Estimated by a model fitted to DFT

Formula & Symmetry & System & Method & Result \\
\hline
zircon (ZrSiO4) & - & pair made of C incorporated on the Zr sublattice and C incorporated on the Zr sublattice & estimated HSE06 & binding energy Eb (energy released on pairing) for C_Zr[+1] + C_Zr[+1] → (C_Zr-C_Zr)[+2] 1.57 eV \\
argutite (GeO2) & - & pair made of Be incorporated on the Ge sublattice and Si incorporated on the Ge sublattice & ML-predicted HSE06 & binding energy Eb (energy released on pairing) for Be_Ge[-1] + Si_Ge[0] → (Be_Ge-Si_Ge)[-1] 0.21 eV \\
ZnGaInO4 & P2/m, No. 10 & pair made of Sc incorporated on the Zn sublattice and Mn in an interstitial position, ordered alloy & ML-estimated HSE06 & binding energy Eb (energy released on pairing) for neutral defects 0.16 eV \\
cubic Sc2O3 & Ia-3 & Cl on O's site next to interstitial Cr & ML-estimated HSE06 & binding energy Eb (energy released on pairing) for neutral defects 0.66 eV \\
corundum (Al2O3) & - & pair made of Hf incorporated on the Al sublattice and Y incorporated on the Al sublattice & ML-predicted HSE06 & binding energy Eb (energy released on pairing) for Hf_Al[-2] + Y_Al[0] → (Hf_Al-Y_Al)[-2] 0.9 eV \\
4H-SiC & P6_3mc, No. 186 & pair made of S incorporated on the C sublattice and S incorporated on the C sublattice & estimated HSE06 & binding energy Eb (energy released on pairing) for S_C[+2] + S_C[+2] → (S_C-S_C)[+4] -1.84 eV \\
diamond cubic Si & Fd-3m, No. 227 & pair made of substitutional Zn and Mn in an interstitial position & ML-HSE06 & binding energy Eb (energy released on pairing) for Zn_Si[-1] + Mn_i[+1] → (Zn_Si-Mn_i)[0] 2.01 eV \\
zinc-blende ZnS & F-43m & Te on S's site next to interstitial Mn & ML-predicted HSE06 & binding energy Eb (energy released on pairing) for n-type limit, EF = Ec 0.18 eV \\